Compound & Symmetry & System & Functional & Remark & Result \\
\hline
CsRb3U2Te6 & C2/m & - & ML-r2SCAN+rVV10 & - & m$_e$* 8.3 mₑ \\
HKMnO$_{10}$V$_3$ & C2/c & - & ML-HSE06 hybrid DFT & - & estimated band-gap energy 2.21 eV \\
Al$_2$Cl$_8$KTl & R-3 & - & ML-HSE06 hybrid DFT & - & estimated band-gap energy 6.22 eV \\
1L HfSe$_2$/Hf(0001) & - & - & ML-r2SCAN+rVV10 with HSE06 band edges & this method failed a lab check & electron injection barrier 0.22 eV \\
1L GaSe/ZrSiS & - & - & ML-r2SCAN+rVV10 with HSE06 band edges & this method failed a lab check & electron injection barrier 1.49 eV \\
CuMoO$_6$V & C2/m & point defect $\mathrm{Vac_{O}}$ & ML-DD-RSH-CAM & further charges may be stable & ε(+1/0) − E$_v$ 1.99 eV \\
Bi$_2$Ca$_3$Se$_6$(0001) surface & R-3m & - & ML-r2SCAN+rVV10 & - & E$_{vac}$ − E$_{VBM}$ 6.33 eV \\
BaZrO3 & R-3m & Sb on O's site, in the growth that favours it most & ML-r2SCAN with HSE06 band edges & further charges may be stable & defect formation energy with E$_F$ halfway between the VBM and CBM 3.53 eV \\
orthorhombic GeS(100) with a cubic AlSb(110) overlayer & - & - & ML-r2SCAN+rVV10 & this method failed a lab check & work of separation 0.29 J/m² \\
AgCl$_5$Ni & C2/m & - & ML-r2SCAN+U and HSE06 & - & optical permittivity ε$_{opt}$ 5.78 \\
amorphous lanthanum aluminum oxynitride (Al/(La+Al) = 0.41, N/(N+O) = 0.16) & - & - & ML-r2SCAN with HSE06's shift & a learned potential made the glass; this method failed a lab check & estimated optical band gap E$_g$ from the Tauc plot 3.92 eV \\
monoclinic Bi$_2$Se$_3$O$_{10}$(110) with a cubic LaRh$_2$(111) overlayer & - & - & ML-r2SCAN+rVV10 & this method failed a lab check & work of separation 2.80 J/m² \\
O$_4$SiTh & Ia-3d & - & ML-r2SCAN meta-GGA & - & total (electronic + ionic) dielectric constant 13.6 \\
Ba$_{15}$GaIn$_8$P$_{24}$Sb$_9$(010) surface & Pc & - & ML-r2SCAN+rVV10 & - & E$_{vac}$ − E$_{VBM}$ 3.69 eV \\
NO$_2$Zr$_6$ & P4$_2$/mnm & - & ML-r2SCAN+rVV10 & - & bulk modulus K 179 GPa \\
Cd$_2$SeTe(110) covered by GdB$_2$ & - & - & ML-r2SCAN meta-GGA & - & interface energy -0.03 J/m² \\